Estimated by a model fitted to DFT

Formula, Theory, Remark, Interface separation energy [J m-2]
I41/amd TiO2(112) on R-3c NdAlO3(01-12), surrogate r2SCAN+rVV10, -, 1.93
copper aluminum disulfide (110) on a lithium chloride (100) substrate, surrogate r2SCAN+rVV10, -, 0.42
VIr3(110) on a SrSn2As2(0001) substrate, surrogate r2SCAN+rVV10, -, 2.48
tantalum monoboride (111) on an Y3GaO6(110) substrate, surrogate r2SCAN+rVV10, this method failed a lab check: work of separation, 1.75